# A fitted model's guesses for possibly hypothetical materials

[ML-DFT (r2SCAN)] AlPdTa (space group I4mm): cohesive energy E_c = 5.77 eV/atom
[ML-r²SCAN+rVV10] BiGeO (space group P63mc): cohesive energy E_c = 3.73 eV/atom